Learned estimates of DFT results for materials that may not exist (not simulated directly)

Formula  Symmetry  System  Theory  Remark  Result
Bi3CoO6 (bismuth cobalt oxide)  Cmc21  (010) surface plane, from the bulk band edges  ML-r²SCAN+U  -  VBM depth below vacuum 5.86 eV
Ta6Al4Ag3Rh4 intermetallic  P21/m  (001) surface plane  ML-DFT (r2SCAN)  -  surface energy per unit area 1.13 J m-2
CaTiN2 (calcium titanium nitride)  P4/nmm  nitrogen vacancy, in the growth that favours it most  ML-r²SCAN with HSE06 band edges  further charges may be stable  formation energy for EF in the middle of the band gap -0.22 eV
amorphous 62.6La2O3–19.5HfO2–17.9SiO2 (mol%)  -  -  ML-r²SCAN+rVV10  a learned potential made the glass  density 6.33 g/cm3
Ba4RuRe2O12 (barium ruthenium rhenium oxide)  R-3m  -  ML-DFT (r2SCAN)  -  hole effective mass 3.05 m_e
Be2Si2SbP3  C2  -  ML-r²SCAN+rVV10, averaged at 300 K  -  mean hole effective mass mh* 0.36 m_e
Cs2LiGdI6 (cesium lithium gadolinium iodide)  Fm-3m  (210) surface plane  ML-RPBE  -  adsorption energy of CO calculated with the RPBE functional -0.14 eV
K2HgSnS4 (potassium mercury tin sulfide)  P2/c  (100) surface plane, from the bulk band edges  ML-r²SCAN+rVV10  -  VBM depth below vacuum 5.95 eV
AgNi7Al8  P-1  (-111) surface  ML-DFT (r2SCAN)  -  r²SCAN adsorption energy of H -0.50 eV
Mg2FeCr3O8 (magnesium iron chromium oxide)  R-3m  -  ML-r²SCAN+U and HSE06  -  εs 10.2
Pb3Sn4Sr6W6Zr3  P-31m  (10-11) surface plane  ML-DFT (r2SCAN)  -  E_vac − EF 3.06 eV
barium oxide  Fm-3m  lanthanum at the barium position, in the growth that favours it most  ML-r²SCAN with HSE06 band edges  further charges may be stable  formation energy for EF in the middle of the band gap -1.89 eV